scandium [P6/mmm], Mg as a dilute alloying solute | ML-r²SCAN | heat of solution ΔH_sol from the pure element 0.0 eV
Fe3Ge [P6_3/mmc] | ML-r²SCAN (remark: without LO-TO splitting) | maximum zone-center phonon frequency (no LO-TO splitting) 290 cm-1
Sr3Ga in contact with a-ZrO2 | ML-r²SCAN (remark: a learned potential made the glass) | unrelaxed work of separation 3.0 J/m²
Pd8TlTe2 (100) [C2/m] | ML-RPBE | RPBE ΔE_ads(*H) -0.1 eV
Ti8ON7 (211) [Fm-3m] | ML-RPBE | RPBE ΔE_ads(*N) -1.0 eV
AgGaSnTe4 [I-4] | ML-r2SCAN+rVV10 | B0 31 GPa
WTeO6 (311) [Fm-3m] | ML-r2SCAN+rVV10 | surface energy per unit area 1.3 J/m²
aluminium(II) oxide (0001) [R3m] | ML-r2SCAN+rVV10 | surface energy per unit area 0.2 J/m²
In0.4375Ga0.5625As/In0.25Al0.75P on InAs(001) | ML-HSE06 with spin–orbit coupling (remark: this method failed a lab check) | electron barrier from the first layer into the second layer 0.6 eV
Si0.625Ge0.3125Sn0.0625/Si0.15625Ge0.84375 on Ge(001) | ML-HSE06 with spin–orbit coupling (remark: this method failed a lab check) | electron barrier from the first layer into the second layer 0.4 eV
La4IrSi [P2_1/m] | ML-r²SCAN | plasma energy ħω_p 2.0 eV
Ge10Sb12P8W5 [P42] | ML-TASK | estimated bandgap energy 0.4 eV
GaAs1−xPx (x = 0.75)/InxAl1−xAs (x = 0.5625) heterojunction, (001) orientation, at the in-plane lattice constant of InP | ML-HSE06 with spin–orbit coupling (remark: this method failed a lab check) | hole barrier from the first layer into the second layer 0.2 eV
In0.3125Al0.3125Ga0.375N/AlxGa1−xN (x = 0.5) heterojunction, (0001) orientation, at the in-plane lattice constant of In0.125Ga0.875N | ML-HSE06 with spin–orbit coupling (remark: this method failed a lab check) | hole barrier from the first layer into the second layer 0.3 eV
crystalline RuN in contact with a-Al2O3 | ML-r²SCAN (remark: a learned potential made the glass; this method failed a lab check) | Φm,eff 4.3 eV
InxGa1−xAs (x = 0.3125)/InAs1−xPx (x = 0.75) heterojunction, (001) orientation, at the in-plane lattice constant of InP | ML-HSE06 with spin–orbit coupling (remark: this method failed a lab check) | electron barrier from the first layer into the second layer 0.2 eV
NaBi4Mg2O4F9 [Cc] | ML-r²SCAN | average electron effective mass 0.7 m₀
Yb2Dy3Y3C2 [P31m] | ML-r²SCAN | enthalpy of formation -0.2 eV/atom
bismuth-molybdenum glass (78 at.% Bi and 22 at.% Mo) | ML-r²SCAN (remark: a learned potential made the glass; the modulus is about 15% above a fully relaxed glass's) | Young's modulus E 34 GPa
monoclinic PrCuS2 (110) on a tetragonal CuInS2 (110) substrate | ML-r2SCAN+rVV10 (remark: this method failed a lab check) | work of separation W_sep 0.9 J/m²
a-Y0.6Al0.4O1.09N0.27 deposited on 4H-SiC | ML-r2SCAN with hybrid band edges (remark: a learned potential made the glass; this method failed a lab check) | conduction-band offset ΔEc (insulator relative to the semiconductor) 0.3 eV
MgHg3S4 [P-43m] | ML-G0W0 with spin-orbit coupling | estimated bandgap energy 1.4 eV
P21.7Hf8O70.3 glass | ML-r2SCAN+rVV10 (remark: a learned potential made the glass) | mass density 3.9 g cm⁻³
Pnnm InS(100) on P42/mnm TiO2(100) | ML-r2SCAN+rVV10 (remark: this method failed a lab check) | work of separation W_sep 0.4 J/m²
Bi2SO5 [P-1] | ML-r2SCAN+U | shear modulus of elasticity 24 GPa
Sr6MnZn2Ga2P8 [P2] | ML-r2SCAN+rVV10 | enthalpy of formation -1.0 eV/atom
NaBa2ReO6 [Fm-3m], oxygen vacancy diffusion, ion charge: -2, path: the easiest | ML-r2SCAN on a learned potential's paths | activation energy for migration 1.0 eV
NaFe2AgSe2S2 [I-4] | ML-r²SCAN | average electron effective mass 3 m₀
a-Sc0.6Nb0.4O1.9 deposited on GaN | ML-r2SCAN with hybrid band edges (remark: a learned potential made the glass; this method failed a lab check) | conduction-band offset ΔEc (insulator relative to the semiconductor) 1.2 eV
LaBe2Al6Ga4Cu3O23 [Im-3] | ML-r²SCAN | enthalpy of formation -2.5 eV/atom
Mg2HgZnS4 [Pmn2_1], temperature: 300 | ML-r²SCAN | average LTC at 300 K excluding isotope scattering, from r2SCAN Boltzmann transport calculations 4 W/m·K
In9Cu2Si6Ir [P31m] | ML-r²SCAN | bulk resistivity at room temperature 44 μΩ·cm